# Properties predicted by machine learning for materials that may not exist (not first-principles results)

ML-HSE06 with spin–orbit coupling predicts that a MgxZn1−xO (x = 0.25)/MgxZn1−xO (x = 0.375) heterostructure, strained to GaN (0001) (remark: this method failed a lab check) has a valence-band offset (Mg0.25Zn0.75O minus Mg0.375Zn0.625O) of 0.14 eV. ML-HSE06 with spin–orbit coupling gives a GaSb/InxGa1−xSb (x = 0.0625) heterostructure, strained to InP (110) (remark: this method failed a lab check) a valence-band offset (GaSb minus In0.0625Ga0.9375Sb) of -0.03 eV. ML-HSE06 with spin–orbit coupling predicts that Hg0.5625Mg0.4375S/Hg0.0625Zn0.25Cd0.6875S0.0625Se0.9375 on InP(001) (remark: this method failed a lab check) has a valence-band offset (Hg0.5625Mg0.4375S minus Hg0.0625Zn0.25Cd0.6875S0.0625Se0.9375) of -0.47 eV. ML-HSE06 with spin–orbit coupling predicts that Zn0.3125Mg0.6875S/Zn0.3125Cd0.25Mg0.4375S on Zn0.4375Mg0.5625S0.6875Te0.3125(110) (remark: this method failed a lab check) has a valence-band offset (Zn0.3125Mg0.6875S minus Zn0.3125Cd0.25Mg0.4375S) of -0.21 eV. ML-HSE06 with spin–orbit coupling predicts that an InxAl1−xSb (x = 0.375)/AlAs heterostructure, strained to Ge (110) (remark: this method failed a lab check) has a valence-band offset (In0.375Al0.625Sb minus AlAs) of 1.63 eV. ML-HSE06 with spin–orbit coupling predicts that GaP/GaAs on GaAs(110) (remark: this method failed a lab check) has a valence-band offset (GaP minus GaAs) of -0.33 eV. ML-HSE06 with spin–orbit coupling gives a Si/Si1−xGex (x = 0.03125) heterostructure, strained to Ge (001) (remark: this method failed a lab check) a valence-band offset (Si minus Si0.96875Ge0.03125) of -0.02 eV. ML-HSE06 with spin–orbit coupling predicts that an InxGa1−xAs (x = 0.5)/Si1−xSnx (x = 0.09375) heterostructure, strained to GaAs (001) (remark: this method failed a lab check) has a valence-band offset (In0.5Ga0.5As minus Si0.90625Sn0.09375) of 0.13 eV.